# Approximate values from a learned model for known or invented materials (not simulated directly)

FeAgO₂ (Pnma) / ML-r2SCAN+U / refractive index at 589 nm 2.85
Ba₂B₂O₅ (P-1) / ML-r2SCAN shifted to the HSE06 gap / refractive index at 589 nm 1.69
Ga₂MgGeN₄ (I-42m) / ML-r2SCAN shifted to the HSE06 gap / refractive index at 589 nm 2.25
Cs₂Mn₂TlCl₇ (C2/m) / ML-r2SCAN+U+rVV10 shifted to the HSE06 gap / refractive index at 589 nm 1.81
MgNb2O4 (Pbcm) / ML-r2SCAN shifted to the HSE06 gap / refractive index at 589 nm 3.35
double perovskite TaNdSr₂O₆ / ML-r2SCAN shifted to the HSE06 gap / refractive index at 589 nm 2.01
BiScO3 (P-1) / ML-r2SCAN+U shifted to the HSE06 gap / refractive index at 589 nm 2.30
NaYF4 (P4/mmm) / ML-r2SCAN shifted to the HSE06 gap / refractive index at 589 nm 1.47
Cs₂TiAl₂O₆ (R-3m) / ML-r2SCAN+rVV10 shifted to the HSE06 gap / refractive index at 589 nm 1.83
C₁₅H₁₁Cl₃O₆ (P2₁/m) / ML-r2SCAN+rVV10 shifted to the HSE06 gap / refractive index at 589 nm 1.86
Sr2BiNbO6 (P21/c) / ML-r2SCAN shifted to the HSE06 gap / refractive index at 589 nm 2.32
C10H10F2Se2 (P-1) / ML-r2SCAN+rVV10 shifted to the HSE06 gap / refractive index at 589 nm 1.88
C₆K₆CdN₄O₄ (P-1) / ML-r2SCAN+rVV10 shifted to the HSE06 gap / refractive index at 589 nm 1.68
Rb4PaNb3I5Cl10 (I4mm) / ML-r2SCAN+rVV10 shifted to the HSE06 gap / refractive index at 589 nm 2.05
SnBi₄Te₇ (P-3m1) / ML-r2SCAN+rVV10 shifted to the HSE06 gap / refractive index at 589 nm 5.99
C₄H₄F₃LiO₆S (P2₁/c) / ML-r2SCAN+rVV10 shifted to the HSE06 gap / refractive index at 589 nm 1.52